Estimates from a network trained on simulations for known or invented materials (not calculations):

In₀.₀₆₂₅Ga₀.₉₃₇₅As₀.₁₈₇₅Sb₀.₈₁₂₅/In₀.₉₃₇₅Al₀.₀₆₂₅As₀.₆₈₇₅Sb₀.₃₁₂₅ heterojunction, (001) orientation, at the in-plane lattice constant of In₀.₅Al₀.₅As₀.₇₅Sb₀.₂₅; ML-HSE06 + SOC (remark: this method failed a lab check); electron barrier from the first layer into the second: -0.54 eV
InGaAs (In fraction 0.4375)/SiSn (Sn fraction 0.03125) heterojunction, (001) orientation, at the in-plane lattice constant of In₀.₇₅Al₀.₂₅As; ML-HSE06 + SOC (remark: this method failed a lab check); electron barrier from the first layer into the second: -0.13 eV
InAlN (In fraction 0.25)/In₀.₁₂₅Al₀.₆₈₇₅Ga₀.₁₈₇₅N heterojunction, (10−10) orientation, at the in-plane lattice constant of Al₀.₁₈₇₅Ga₀.₈₁₂₅N; ML-HSE06 + SOC (remark: this method failed a lab check); electron barrier from the first layer into the second: 0.30 eV
In₀.₄₃₇₅Ga₀.₅₆₂₅As₀.₆₈₇₅Sb₀.₃₁₂₅/AlAsSb (Sb fraction 0.5625) heterojunction, (001) orientation, at the in-plane lattice constant of GaSb; ML-HSE06 + SOC (remark: this method failed a lab check); electron barrier from the first layer into the second: 0.86 eV
AlAs0.4375Sb0.5625/AlAs0.3125Sb0.6875 on In0.75Al0.25P(110); ML-HSE06 + SOC (remark: this method failed a lab check); electron barrier from the first layer into the second: -0.05 eV
GaAsSb (Sb fraction 0.6875)/AlP heterojunction, (001) orientation, at the in-plane lattice constant of InP; ML-HSE06 + SOC (remark: this method failed a lab check); electron barrier from the first layer into the second: -0.38 eV
AlAsP (P fraction 0.9375)/GaAs heterojunction, (001) orientation, at the in-plane lattice constant of AlAs₀.₀₆₂₅P₀.₉₃₇₅; ML-HSE06 + SOC (remark: this method failed a lab check); electron barrier from the first layer into the second: 0.51 eV
Ge/MgSSe (Se fraction 0.5) heterojunction, (110) orientation, at the in-plane lattice constant of Ge; ML-HSE06 + SOC (remark: this method failed a lab check); electron barrier from the first layer into the second: 0.43 eV